# A fitted model's guesses for known or invented materials

| compound | symmetry | theory | Eg (r2SCAN+SOC) [eV] |
|---|---|---|---|
| MgTiPtZn | F-43m | ML-r2SCAN with spin–orbit coupling | 0.5 |